# Machine-learning estimates for real and hypothetical materials

Q: What does ML-HSE06 give for Rb3CeF6 (Fm-3m)?
A: The predicted energy gap is 2.7 eV.